Machine-learning estimates, not calculations

Crystal	Symmetry	System	Theory	Pairing energy (positive = bound) for (Ta_Hf–Te_O)^{3+} formed from Ta_Hf^{+} + Te_O^{2+} [eV]
monoclinic hafnium(IV) oxide	P2_1/c, #14	Ta dopant on a Hf site complexed with a Te dopant on an O site (Ta_Hf–Te_O)	surrogate HSE06 hybrid DFT	-0.13